| Compound | Space group | Functional | Modulus of elasticity in shear [GPa] |
|---|---|---|---|
| Ba15BiCu8W8O48 | P1 | ML-r2SCAN+U | 54 |